Surrogate-model predictions

1. 4H-SiC (P6₃mc, No. 186), interstitial vanadium atom paired with magnesium at the silicon position: estimated HSE binding energy (neutral defects, positive = bound) 4.77 eV
2. TiN, zirconium–vacancy pair moving on the nitrogen sublattice: ML-estimated r²SCAN migration barrier 3.63 eV
3. ZnSe, interstitial iron atom paired with carbon at the zinc position: ML-predicted HSE (remark: shallow levels aren't counted) charge-state transition level (-1/0) referenced to the VBM 2.04 eV
4. GaN, interstitial fluorine atom paired with an interstitial chromium atom: estimated HSE binding energy (EF at the CBM, positive = bound) 0.58 eV
5. monoclinic HfO₂, interstitial nickel atom paired with an interstitial fluorine atom: ML-HSE binding energy (neutral defects, positive = bound) 2.64 eV
6. Si, silicon interstitial paired with a silicon interstitial: ML-predicted HSE binding energy (neutral defects, positive = bound) 3.64 eV
7. InGaZnO₄ (P2/m, No. 10), interstitial vanadium atom paired with an interstitial fluorine atom, ordered arrangement of the alloy atoms: ML-HSE binding energy (neutral defects, positive = bound) 2.84 eV
8. ZrO2 (P42/nmc), Ti migration by the vacancy mechanism, tetragonal, on Zr's site, paired with a vacancy of Zr, charge -4: estimated r²SCAN migration barrier 2.89 eV
9. rhombohedral LaAlO3 (R-3c), W on Al's site next to Y on Al's site: ML-HSE binding energy ((W_Al-Y_Al)•• from W_Al•• + Y_Al×, positive = bound) 0.08 eV
10. α-Al₂O₃ (R-3c, No. 167), gallium at the aluminum position paired with boron at the aluminum position: ML-HSE (remark: shallow levels aren't counted) charge-state transition level (-2/0) referenced to the VBM 7.02 eV
11. Nb, chromium–vacancy pair moving on the niobium sublattice: estimated r²SCAN migration barrier 1.08 eV
12. AlN, tin at the aluminum position paired with germanium at the aluminum position: ML-estimated HSE binding energy ((Ge_Al-Sn_Al)× from Ge_Al• + Sn_Al′, positive = bound) 0.68 eV